Estimates, from a fitted model

# ML-estimated Debye temperature [K]; ML-estimated bulk modulus K [GPa]; ML-estimated polycrystalline Young's modulus [gigapascals]
YGeAs 320 80 121
ErPt2Si 280 170 187
Si3NiPd 410 150 153
Cr₁.₈₈Fe₀.₁₂GeC 500 180 221
tetragonal ZrAs₁.₄S₀.₀₀₅Se₀.₄₉₅ (#129) 350 110 153
LiMgF₃ 630 90 125
hexagonal Mn₂OSe (#186) 260 69 62
SrEr₂NiO₅ 380 140 189